Surrogate-model predictions

surrogate HSE06 gives the (C_{Hf} + Si_{O}) complex in baddeleyite-type hafnium dioxide an E_bind (positive = bound) for (C_{Hf}–Si_{O})^{+2} from C_{Hf}^{0} + Si_{O}^{+2} of 4.62 eV.